ML-DFT (r2SCAN) gives YInS2 [P6_3/mmc] a polaron binding energy E_pol (electron) of 52 meV.
ML-r²SCAN+U gives Li2NiTe2O8 [P-1] a zero-point vibrational energy of 72.8 meV/atom.
ML-DFT (r2SCAN) gives Cu2AlGeO4 [I-42m] an imaginary dielectric function ε_2(633 nm) of 1.9.
ML-DFT (r2SCAN) predicts that LaY3N4 [Pmn2_1] has a r2SCAN band gap without spin-orbit coupling of 1.22 eV.
ML-hybrid DFT (HSE06) predicts that Ba2VOF6 [Cc] has an optical refractive index of 1.619.
ML-DFT (r2SCAN) gives Sr5Ni6Al [Cmmm] a DOS at the Fermi level of 0.589 per eV per atom.
ML-r²SCAN with HSE06 band edges gives Rh incorporated on the O sublattice (Rh_{O}) in BaLa2O4 [Fd-3m] (remark: further charges may be stable) an E_CBM - E(0/−) of 1.88 eV.
ML-r²SCAN shifted to the HSE06 gap predicts that LiOF4 [Pmn2_1] has an estimated excess of the optical onset over the energy gap of 0.040 eV.
ML-DFT (r2SCAN) predicts that HgC4N2H4Br2 [Imma] has an E of 14.2 GPa.
ML-DFT (r2SCAN) predicts that Ta2Rh4Zn3 [P-3m1] has an ε_2^inter(1.5 eV) of 24.4.
ML-DFT (r2SCAN) predicts that Mg3PdIn3Si2 [P-62m] has a Debye temperature of 287 K.
ML-DFT (r2SCAN) gives RaHg6AsF11 [P-1] a single-crystal elastic constant C44 of 10.4 GPa.
ML-DFT (r2SCAN) gives Ta3AgSi [P4bm] a ρ_calc of 13.3 g/cc.
ML-DFT (r2SCAN) gives Pd5Zn2In [I4/mmm] a reflectivity at 633 nm of 63.7 %.
ML-DFT (r2SCAN) gives YZn2Al5 [Immm] a DOS at the Fermi level of 0.367 per eV per atom.
ML-r²SCAN+U gives Ba2NiO4 [P2_1/c] a saturation magnetization of 0.036 T.